All results below come from a machine-learned surrogate that estimates what the named method would give; none is a calculation or measurement. Some random noise has been added.

Estimated HSE06 association energy (energy released on pairing, with all species neutral) for the first-neighbour pair formed by a single O atom replacing C and an extra Na atom between lattice sites in 3C-SiC: 2.3 eV.
[estimated HSE06] The binding energy of the added interstitial for one O atom in an interstitial position trapped by the vacancy-centred Se4V cluster in silicon (remark: all defects neutral) is 1.1 eV.
In estimated HSE06, the pair binding energy associated with Ge (Fd-3m) containing one Bi atom in place of a host Ge atom and an interstitial Ni atom as nearest neighbours (remark: all defects neutral) is 0.70 eV.
System: the Ce(001)/Ta2C(01-11) (anti-CdI2 structure) junction incorporating Mn at 7.7 atoms per nm² (remark: this method has passed no lab check, and failed one on pairs that react); functional: estimated r2SCAN+rVV10; work of adhesion (energy per area to part the interface into relaxed surfaces, leaving the impurity where the energy is lower): about 3.7 J/m2.
[estimated r2SCAN] The separation energy per unit area (after relaxation, impurity kept on the side that minimizes the energy) for Pt(111) on TiO2(110) (rutile structure) with Mg at 2.6 atoms per nm² between them (remark: not checked against measurements) is 1.6 J/m2.
At the estimated r2SCAN level, the best-site segregation energy (interface minus semiconductor interior) for one Se atom in place of a host Si atom sitting between the ScSi film and the SiGe(110) surface (remark: an idealized interface) is -3.38 eV.
Here the association energy (energy released on pairing, with all species neutral) for hafnon, HfSiO4 with P on the O sublattice sitting right next to Pt occupying one Si site is given by estimated HSE06 as 4.4 eV.
Within estimated HSE06, the binding energy (neutral pair relative to its separate neutral parts, positive if bound) for Fe at an interstitial site trapped at an empty W lattice site in WSe2 (P63/mmc) comes to about 3.93 eV.
The value we adopt for the estimated HSE06 defect-pair binding energy (all species neutral, positive for attraction) of a pair of adjacent defects in silicon comprising Zr at a site normally held by Si and N substituting for Si is 2.4 eV.
The estimated r2SCAN+rVV10 relaxed film-substrate work of separation for a film of Ir(001) on Ta3N5(011) (pseudobrookite structure) with 2.7 atoms/nm² of Cl at the interface (remark: this method failed its lab check) is about 1.27 J/m².
Property: complex binding energy (sum of the two neutral formation energies minus that of the neutral pair); system: SiGe, ordered as zinc blende (the real alloy is random) containing a single C atom replacing Si and the Pd interstitial as nearest neighbours; estimated HSE06 value: 0.5 eV.
